Estimated by a model fitted to DFT

According to ML-estimated HSE06, a S-for-O substitution paired with the C interstitial in alpha-quartz silica (remark: shallow levels aren't counted) has an ε(1+/0) − E_v of 3.32 eV.

According to surrogate r2SCAN, Cu migration by the vacancy mechanism in Si in Fd-3m (diamond-cubic, on Si's site, paired with a vacancy of Si, charge -1) has a migration barrier of 1.35 eV.

At the surrogate HSE06 level, a Cu-for-Zn substitution paired with a Sr-for-Zn substitution in zinc oxide (ZnO) shows an E_bind for E_F at the VBM (positive means attraction) of 0.14 eV.

At the ML-predicted HSE06 level, a Na-for-C substitution paired with antisite Si on the C sublattice in 4H-silicon carbide (remark: shallow levels aren't counted) shows an ε(1-/2-) − E_v of 2.54 eV.

According to surrogate HSE06, a Fe-for-Ga substitution paired with a Ti-for-Ga substitution in monoclinic gallium oxide has an E_bind for E_F at the CBM (positive means attraction) of 0.04 eV.

According to ML-predicted HSE06, a vacancy of O next to interstitial Li in HfO2 in Pca21 has an E_bind for V(O)′ + Li(i)^• → (V(O)-Li(i))^× (positive means attraction) of 1.08 eV.

According to surrogate HSE06, an O vacancy paired with the Co interstitial in sapphire (alumina) has an E_bind for V(O)^× + Co(i)′ → (V(O)-Co(i))′ (positive means attraction) of 2.31 eV.

At the ML-HSE06 level, antisite As on the Ga sublattice paired with the K interstitial in gallium arsenide (GaAs) (remark: shallow levels aren't counted) shows an ε(3+/2+) − E_v of 0.08 eV.